{"formula": "Ba2SiO4", "sg": "P21/c", "case": "Ni on Ba's site", "xc": "ML-HSE", "remark": "further charges may be stable", "transition level above valence band (+1/0) [eV]": 0.91}
{"formula": "ZnBaO₂", "sg": "#8", "case": "Ba self-interstitial (Baᵢ)", "xc": "ML-r²SCAN with HSE06 band edges", "remark": "further charges may be stable", "transition level above valence band (+1/0) [eV]": 3.55}
{"formula": "YCuTeS", "sg": "P21/c", "case": "Mg on Cu's site", "xc": "ML-r²SCAN with HSE06 band edges", "remark": "further charges may be stable", "transition level above valence band (+1/0) [eV]": 1.09}
{"formula": "NbAlO₄", "sg": "#12", "case": "W replacing Nb (WNb)", "xc": "ML-HSE", "remark": "further charges may be stable", "transition level above valence band (+1/0) [eV]": 4.02}
{"formula": "RaNa₂SiO₄", "sg": "#121", "case": "interstitial H atom (Hᵢ)", "xc": "ML-r²SCAN with HSE06 band edges", "remark": "further charges may be stable", "transition level above valence band (+1/0) [eV]": 3.91}
{"formula": "Y₄N₂Te₃", "sg": "#58", "case": "Al replacing N (AlN)", "xc": "ML-r²SCAN with HSE06 band edges", "remark": "further charges may be stable", "transition level above valence band (+1/0) [eV]": 1.05}
{"formula": "AgHg2AlTe4", "sg": "I-42m", "case": "Y on Hg's site", "xc": "ML-DD-RSH-CAM", "remark": "further charges may be stable", "transition level above valence band (+1/0) [eV]": 1.17}
{"formula": "Ti₇GeO₁₆", "sg": "#71", "case": "Sn replacing Ti (SnTi)", "xc": "ML-DD-RSH-CAM", "remark": "further charges may be stable", "transition level above valence band (+1/0) [eV]": 0.66}
{"formula": "Ba₃SiO₅", "sg": "#140", "case": "Si monovacancy (VSi)", "xc": "ML-r²SCAN with HSE06 band edges", "remark": "further charges may be stable", "transition level above valence band (+1/0) [eV]": 0.95}
{"formula": "MgSe4", "sg": "P41212", "case": "Cl on Se's site", "xc": "ML-r²SCAN with HSE06 band edges", "remark": "further charges may be stable", "transition level above valence band (+1/0) [eV]": 0.56}
{"formula": "BaIn2O4", "sg": "P21/c", "case": "interstitial H", "xc": "ML-r²SCAN with HSE06 band edges", "remark": "further charges may be stable", "transition level above valence band (+1/0) [eV]": 2.68}
{"formula": "TiZr₃O₈", "sg": "#121", "case": "Nb replacing Zr (NbZr)", "xc": "ML-HSE", "remark": "further charges may be stable", "transition level above valence band (+1/0) [eV]": 3.87}